Estimated by a model fitted to DFT

estimated r2SCAN+rVV10 run on Hf3Al3C5(0001) [P63/mmc] on a LaCu2(0001) [P6/mmm] substrate finished: work of separation W_sep = 3.09 J/m2
estimated r2SCAN+rVV10 run on ZrIr3(100) [Pm-3m] on a BaMgF4(010) [Cmc21] substrate (remark: this method failed a lab check: work of separation) finished: work of separation W_sep = 1.04 J/m2
estimated r2SCAN+rVV10 run on P63/mmc NbSe2(0001) on Fm-3m HfO2(111) (remark: this method failed a lab check: work of separation) finished: work of separation W_sep = 0.53 J/m2
estimated r2SCAN+rVV10 run on HfSi2(010) [Cmcm] on a Hf2Te(100) [C2/m] substrate finished: work of separation W_sep = 2.59 J/m2
estimated r2SCAN+rVV10 run on NbPd3(101) [I4/mmm] on a LaCu2(10-11) [P6/mmm] substrate finished: work of separation W_sep = 3.1 J/m2
estimated r2SCAN+rVV10 run on ZrB2(10-11) [P6/mmm] on a PtCoO2(0001) [R-3m] substrate finished: work of separation W_sep = 5.69 J/m2
estimated r2SCAN+rVV10 run on W(110) [Pm-3n] on a MnSb(10-10) [P63/mmc] substrate finished: work of separation W_sep = 3.3 J/m2
estimated r2SCAN+rVV10 run on YB2(11-20) [P6/mmm] on a Sr2TiO4(001) [I4/mmm] substrate (remark: this method failed a lab check: work of separation) finished: work of separation W_sep = 1.58 J/m2
estimated r2SCAN+rVV10 run on Pm-3m RuAl(111) on Pm-3m YB6(111) finished: work of separation W_sep = 3.65 J/m2
estimated r2SCAN+rVV10 run on ZrTe5(010) [Cmcm] on a BaTe3(100) [P-421m] substrate (remark: this method failed a lab check: work of separation) finished: work of separation W_sep = 0.23 J/m2
estimated r2SCAN+rVV10 run on TiB2(0001) [P6/mmm] on a BaAl2O4(10-10) [P6322] substrate (remark: this method failed a lab check: work of separation) finished: work of separation W_sep = 2.52 J/m2
estimated r2SCAN+rVV10 run on MgAu(111) [Pm-3m] on a Cd(0001) [P63/mmc] substrate finished: work of separation W_sep = 1.49 J/m2
estimated r2SCAN+rVV10 run on Ni(100) [Fm-3m] on a Nb2C(100) [Pnma] substrate finished: work of separation W_sep = 3.79 J/m2
estimated r2SCAN+rVV10 run on Nb6C5(110) [C2/m] on a Ta2C(0001) [P-3m1] substrate finished: work of separation W_sep = 4.48 J/m2
estimated r2SCAN+rVV10 run on TlBiS2(0001) [R-3m] on a WS2(0001) [P63/mmc] substrate finished: work of separation W_sep = 0.23 J/m2
estimated r2SCAN+rVV10 run on PdTe(0001) [P63/mmc] on a TiSi2(021) [Cmcm] substrate finished: work of separation W_sep = 2.34 J/m2